Approximate values: calculated results with some random noise added.

With the approximate HSE06 functional, the ΔE_seg (bulk Si → interface) for Br_i at the Si0.75Ge0.25/Si(110) heterointerface (incorporated dose: 1.19x10^14 at/cm2) (remark: another sort of site lies lower; the alloy is an ordered stand-in) works out to about -0.11 eV.
The conduction band offset (barrier for electrons) that approximate r²SCAN with hybrid band edges assigns to the gallium nitride/amorphous Nb0.8Sn0.2O2.4 interface (remark: a learned potential made the glass; this method failed a lab check: barrier for electrons) is 0.9 eV.
Turning to a complex of a scandium substitutional on titanium and a sodium substitutional on strontium in antiferrodistortive O3SrTi (remark: sensitive to the host's soft mode; the perfect host can distort, which the reference lacks; the host may rearrange around Na_Sr–Sc_Ti(0)), the approximate HSE06 (2−/0) level relative to the valence band maximum amounts to about -0.1 eV.
The approximate r²SCAN (Ansatz, on VASP's structure) data give the E_seg (bulk → site) for wide sample 1 of the contact of amorphous Ti0.50Si0.50 on silicon with Si replaced by As at plane 5, site 8 (4 Si neighbours) as -0.28 eV.
According to approximate HSE06, the binding energy (neutral pair from neutral constituents, energy released on pairing) for a complex of a silicon vacancy and a boron substitutional on germanium in zinc-blende GeSi (ordered alloy structure) equals 0.47 eV.
For the valence band offset of InAs with respect to Al0.375Ga0.625As0.125Sb0.875 for InAs/Al0.375Ga0.625As0.125Sb0.875 on GaSb(001), the approximate HSE06+SOC value is -0.40 eV.
If approximate HSE06 is used for a complex of a tungsten substitutional on molybdenum and a fluorine substitutional on sulfur in molybdenite (MoS2) (P6_3/mmc), the resulting (0/+) level relative to the valence band maximum is about 0.61 eV.
